Machine-learning estimates, not calculations

hafnon, HfSiO4, B on Si's site next to Na on Si's site; ML-HSE06; fixed-charge binding energy (q = 0) 1.65 eV
BeO [P63mc], Cl_O with a neighbouring V_O in the +3 charge state, wurtzite; ML-predicted r2SCAN; hopping barrier for long-range diffusion 2.72 eV
rutile SnO2 [P42/mnm], nearest-neighbour pair of a single B atom replacing Sn and one Li atom in place of a host Sn atom; ML-estimated HSE06 (remark: shallow levels aren't counted); transition level for -3/-4 relative to the VBM 2.61 eV
cubic Y2O3, cadmium on the yttrium site beside a Be_Y substitution; ML-estimated HSE06; energy released by the reaction Be_Y(-1) + Cd_Y(-1) → Be_Y–Cd_Y(-2) 0.07 eV
HfZrO4 [Pc], complex of gallium in place of one zirconium atom and scandium at a hafnium site, an ordered alloy; surrogate HSE06; complex binding energy, Ga_Zr(-3) + Sc_Hf(-1) → Ga_Zr–Sc_Hf(-4) -0.28 eV
corundum (Al2O3), C on Al's site next to interstitial Ni; surrogate HSE06 (remark: shallow levels aren't counted); transition level above valence band (-2/-3) 6.15 eV
β-Si3N4 [P63/m], Al_Si-Zr_Si complex; ML-HSE06; neutral-state association energy 0.07 eV
silicon, Cr_i-Fe_i complex; ML-predicted HSE06 (remark: shallow levels aren't counted); transition level above valence band (+1/0) 1.03 eV